{"formula": "LiSrCl3", "sg": "Pnma", "case": "(010) surface", "xc": "ML-r²SCAN+rVV10", "surface energy [J/m²]": 0.43}
{"formula": "(01-12)-oriented Sn₃Ir₂S₃ surface", "sg": "R-3", "xc": "ML-DFT-r2SCAN", "surface energy [J/m²]": 1.11}
{"formula": "(001)-oriented Ho₂NiIn₆ surface", "sg": "Cmmm", "xc": "ML-DFT-r2SCAN", "surface energy [J/m²]": 1.05}
{"formula": "(113)-oriented ZrZnGe₂ surface", "sg": "P4/mmm", "xc": "ML-DFT-r2SCAN", "surface energy [J/m²]": 0.85}
{"formula": "(110)-oriented Ni₂RuGa surface", "sg": "Fm-3m", "xc": "ML-DFT-r2SCAN", "surface energy [J/m²]": 1.81}
{"formula": "(01-1)-oriented ordered K₂.₂₅Na₀.₇₅InN₂ surface", "sg": "P-1", "xc": "ML-DFT-r2SCAN", "surface energy [J/m²]": 0.36}
{"formula": "(01-15)-oriented Zn₄InSe₅ surface", "sg": "R3m", "xc": "ML-r²SCAN+rVV10", "surface energy [J/m²]": 0.52}
{"formula": "(010)-oriented Rb₄CuAgP₂ surface", "sg": "C2/m", "xc": "ML-r²SCAN+rVV10", "surface energy [J/m²]": 0.42}
{"formula": "(10-1)-oriented LaEr₃S₆ surface", "sg": "P2₁/m", "xc": "ML-DFT-r2SCAN", "surface energy [J/m²]": 0.79}
{"formula": "(10-11)-oriented Cs₄ZnP₂ surface", "sg": "R-3m", "xc": "ML-DFT-r2SCAN", "surface energy [J/m²]": 0.17}
{"formula": "(20-1)-oriented Au₂Ir₂Ga₂B surface", "sg": "C2/m", "xc": "ML-DFT-r2SCAN", "surface energy [J/m²]": 1.07}
{"formula": "(031)-oriented In₅Mo₂As₃S₁₀ surface", "sg": "I2₁2₁2₁", "xc": "ML-r²SCAN+rVV10", "surface energy [J/m²]": 0.56}
{"formula": "(11-20)-oriented Pb₃C₆F₅ surface", "sg": "P3m1", "xc": "ML-DFT-r2SCAN", "surface energy [J/m²]": 0.67}
{"formula": "(10-1)-oriented Sc₂Ru₄Ga₃ surface", "sg": "C2/m", "xc": "ML-DFT-r2SCAN", "surface energy [J/m²]": 1.73}
{"formula": "Cs2NaMg2H7", "sg": "I4/mmm", "case": "(105) surface", "xc": "ML-r²SCAN+rVV10", "surface energy [J/m²]": 0.38}
{"formula": "(001)-oriented Ba₄AuZn surface", "sg": "P4/mmm", "xc": "ML-DFT-r2SCAN", "surface energy [J/m²]": 0.37}